- Y₂MnZrS₆ (P2₁/c, no. 14): ML-r²SCAN (remark: without LO-TO splitting) highest-frequency Γ mode without LO–TO splitting 350 cm⁻¹
- Li3Th8CrCu16 (I4/mmm): ML-GGA-PBEsol ΔHf 0.0 eV per atom
- amorphous Sr₀.₅₈Si₀.₄₂O₁.₂₁₇N₀.₁₃₅: ML-r²SCAN (remark: a learned potential made the glass) formation energy per atom (ΔEf) -3.0 eV per atom
- ZrSe₂ monolayer in contact with TaSe₂: ML-r2SCAN+rVV10 with HSE06 band edges (remark: this method failed a lab check) electron Schottky barrier 0.6 eV
- TiGeO4 (Pm-3m), (110) surface: ML-r²SCAN IP 7.9 eV
- zircon-structured YVO₄(110) covered by Fe(110): ML-r2SCAN+rVV10 with HSE06 band edges electron Schottky barrier 0.4 eV
- RuSi (ruthenium monosilicide) (Pnma, no. 62), (100)-oriented surface: ML-r²SCAN γ_surf 2.4 J/m²
- chalcopyrite CuAlTe₂(110) on trigonal MgBe₂N₂(0001), coincidence cell 2: ML-r2SCAN+rVV10 (remark: this method failed a lab check) work of separation 0.3 J/m²
- tetragonal CdZnTe₂(100) [zincblende (110)] covered by cubic InSb(100): ML-r2SCAN+rVV10 with HSE06 band edges valence band offset ΔEv (positive if lower in CdZnTe₂) 0.6 eV
- Ca₂Y₂Al₃ (R3̄m, no. 166): ML-r²SCAN plasma energy 2.4 eV
- LiBaYS₃ (Cmcm, no. 63), vanadium on the Y site, under the most favorable growth conditions for the defect: ML-r2SCAN with HSE06 band edges (remark: further charges may be stable) defect formation energy at mid-gap 0.8 eV
- TaTh2Ga2Ge2N2 (R-3m): ML-r2SCAN+rVV10 predicted band gap 0.0 eV